Surrogate-model predictions for real and hypothetical materials.

Q: What does ML-r2SCAN give for MnPtCl6 (space group P-31c)?
A: The magnetic energy difference ΔE = E_other − EFM (lowest-energy other order) is -3 meV per magnetic atom.

Task: estimate the ML-r2SCAN result for Pt3AlSn (space group C2/m).
Answer: imaginary part of the interband dielectric function at 1.25 eV 28.3

Task: estimate the ML-r2SCAN result for BYRh4In2 (space group P-6m2).
Answer: imaginary part of the interband dielectric function at 1.5 eV 23.3

Q: What does ML-r2SCAN give for neutral Vac_Ge in IrGe7 (space group P-43m) (under germanium-rich conditions)?
A: The unrelaxed defect formation energy is 1.88 eV.

Q: What does ML-r2SCAN give for Fe3Y2Si (space group Fmmm)?
A: The ε″(633 nm) is 21.6.

Task: estimate the ML-r2SCAN result for Pd2In2Ga (space group P4/mbm).
Answer: ε″(633 nm) 22.6

Task: estimate the ML-r2SCAN result for GaPdCa3 (space group P2_1/m).
Answer: imaginary part of the interband dielectric function at 2 eV 10.5

Q: What does ML-HSE06 give for the (001) surface plane of Ga3AgP2Te2 (space group P-4m2) (from the bulk band edges)?
A: The electron affinity is 3.53 eV.